Approximate values from a learned model (not calculations).

V2Ag3SbPt4Se10 in #121 by ML-HSE06 hybrid DFT → estimated band gap with spin-orbit coupling 0.50 eV
Sr2Zn4InGe3 in #164 by ML-r2SCAN meta-GGA → estimated band gap with spin-orbit coupling 0.00 eV
Na3Ce3US8 in #166 by ML-r2SCAN+rVV10 → estimated band gap with spin-orbit coupling 0.15 eV
BaCd(SO4)2 in #12 by ML-HSE06 hybrid DFT → estimated band gap with spin-orbit coupling 6.36 eV